Estimates, from a fitted model

# ML-estimated energy gap [eV]; ML-estimated formation enthalpy [eV per atom]; ML-estimated bulk modulus [GPa]
BaCeAg0.05Cu0.95Se3 = 1.71, -1.81, 46.1
Cs4Nb2Te11 = 1.09, -0.69, 14.9
Cd0.07In0.97Te0.03N0.93 = 1.02, -0.07, 127
CuAl0.44Ga0.56Te2 (I-42d) = 1.55, -0.41, 52
TlBi6Te9 = 0.21, -0.21, 36.2
Ba0.9Sr2.1MgSb2O9 = 4.19, -2.65, 116
Sm0.04In1.96Bi3Se7I = 1.21, -0.45, 33.5
CsErZn0.3Hg0.7Se3 = 2.38, -1.45, 29.5